Estimates, from a fitted model

# ML-estimated Debye temperature θ_D [kelvin]; ML-estimated thermal conductivity [W/mK]; ML-estimated volume per atom [Å³ per atom]; ML-estimated hardness [gigapascals]
Sc9Ti5InN13 680 12.1 11.42 14.0
Ni2ErAl 310 27.4 15.78 5.6
Fe0.08Os0.92Si2 510 11.7 13.78 13.4
CaAg4Ga8 270 23.1 17.91 4.75
LuSi2.9735Ni0.68Sn0.1565 440 22.1 16.57 8.1
ScBS2O 360 5.3 17.71 4.46
LaSb2Pd 230 9.2 25.3 3.32
Ga2RhF 310 11.4 14.26 4.27
SrPd2P4 290 6.6 18.84 5.6
Zr2Al0.6Bi0.4C 430 18.6 17.54 5.1
LaPt1.16Si0.84 210 6.9 21.7 5.00
LaAs12Pt4 280 3.42 19.61 7.2
Mg6Ni16Bi7 220 13.6 15.68 3.49
Mn0.96Li0.04Te 190 2.14 26.0 1.27
Si0.15V0.85C0.876 850 19.1 9.74 17.8
Te2Pd0.68Au0.32 190 12.4 25.0 1.56
RbI2 100 0.58 47.0 0.341
Au0.94Zr0.06 160 54 17.10 1.89
MnSb3Ir 250 3.99 22.2 4.54
Nb1.79Zr0.21AlC 540 23.1 14.59 5.8
FeH18V5S2Br4Ge2 280 1.63 12.60 2.01
Dy4Ni16.7In14.3 280 28.4 17.03 4.69
ScMn2Ge2 390 6.5 15.87 4.90
LaPd2N2 (No. 139) 350 12.5 14.01 6.4
LaSr0.7Ba0.3NiO4 380 3.00 13.41 7.3
CuAs 260 21.6 16.40 2.46
GdNi13 (No. 226) 410 42.7 12.16 3.60
AlFe2H9 580 4.49 7.24 3.65
Re7Te3 190 8.3 19.16 4.89
Ta2GeC 350 28.7 13.87 5.7
Cr2.8Pt1.2 380 7.3 13.24 6.7
AgGe2 250 22.2 19.46 3.05